Surrogate-model predictions for known or invented materials:

1. Fm-3m Al(100) on Fm-3m TbN(100): ML-r2SCAN+rVV10 with HSE06 band edges (remark: this method failed a lab check; 4f levels left out) electron barrier -0.29 eV
2. Sr₈MnFe₇O₂₄ (strontium manganese iron oxide) [Pm3̄m]: ML-HSE06 estimated band gap 0.00 eV
3. KSb (potassium antimonide) [P2₁/c], tellurium atom occupying an antimony lattice site (TeSb): ML-r2SCAN+rVV10 with HSE06 band edges (remark: further charges may be stable) transition level above valence band (0/-1) 0.87 eV
4. monolayer WSSe (S side down) on Al(110): ML-r2SCAN+rVV10 with HSE06 band edges (remark: this method failed a lab check) electron barrier 0.31 eV
5. SrHfSi₃O₉ [P6̄c2], interstitial strontium (Srᵢ) diffusion, ion charge: 2, path: the easiest: ML-HSE06 on a learned potential's paths migration barrier 2.63 eV
6. amorphous SiO2/HfO2 with an oxide layer of 75% Ac and 25% Ga: ML-r²SCAN (remark: a learned potential made the glass; this method failed a lab check; the HfO2 is largely crystalline) threshold shift -0.498 V
7. a-Hf₀.₆₉Sr₀.₁₄Al₀.₁Zr₀.₀₇Ox: ML-r²SCAN (remark: a learned potential made the glass) static dielectric constant 17.2
8. RbNaCuP (rubidium sodium copper phosphide) [Pmmn], phosphorus vacancy (VP), at the chemical potential limit most favorable to the defect: ML-r2SCAN+rVV10 with HSE06 band edges (remark: further charges may be stable) formation energy with Fermi level in mid gap 1.39 eV
9. Hf₄NbN₅ (hafnium niobium nitride) [P6₃/mmc], (101̄0) surface: ML-r²SCAN work function 3.18 eV
10. GaAl5O9 [C2/m], (11-2) surface, from the bulk band edges: ML-HSE06 ionization potential 8.51 eV
11. SmNiBi intermetallic [F4̄3m]: ML-r2SCAN and HSE06 static dielectric constant 20.7
12. P42/mnm MgF2(110) on Im-3m V(110): ML-r2SCAN+rVV10 (remark: this method failed a lab check) work of separation 1.22 J/m²
13. CaN₃ (calcium nitride) [C2/m]: ML-r2SCAN+rVV10 estimated band gap 0.00 eV
14. SrTcP (strontium technetium phosphide) [P4/nmm], (103) surface: ML-r2SCAN+rVV10 surface energy 1.08 J/m2
15. GeSi2O6 [C2/c], B on Ge's site: ML-HSE06 (remark: further charges may be stable) transition level above valence band (0/-1) 1.82 eV
16. crystalline IrC on top of HfO₂: ML-r²SCAN (remark: a learned potential made the glass) unrelaxed work of separation 1.90 J/m²